* KRbSr4Nb6O20 (space group P4/mbm): ML-r²SCAN and HSE06 static dielectric constant 99
* Bi₂ZrO₅ (space group Fdd2): ML-r²SCAN+rVV10 shear modulus 38 GPa
* Au in Al at 650 K: ML-DFT-r2SCAN free energy of segregation to grain boundaries -0.4 eV
* Sc6AgAl3 (space group P21/m), (10-3) surface: ML-RPBE adsorption energy of C by RPBE 0.7 eV
* CdTe/In₀.₁₈₇₅Al₀.₈₁₂₅As₀.₁₂₅Sb₀.₈₇₅ heterostructure, coherently strained to (001)-oriented In₀.₈₇₅Al₀.₁₂₅As: ML-HSE06+SOC (remark: this method failed a lab check) hole barrier from the first layer into the second -0.2 eV
* YbAgMo₂O₈ (space group I4̄), interstitial Sn (Snᵢ), under the most favorable growth conditions for the defect: ML-r²SCAN with HSE06 band edges (remark: further charges may be stable) formation energy with Fermi level in mid gap 2.9 eV
* FrMg₄P₃ (space group P4/mmm): ML-DFT-r2SCAN hole mass 1.2 m_e
* amorphous silicon aluminum titanium oxynitride (Si₀.₇₉Al₀.₁₄Ti₀.₀₇O₁.₃₁N₀.₄₁₄): an ML model of a learned potential density 2.6 g/cm³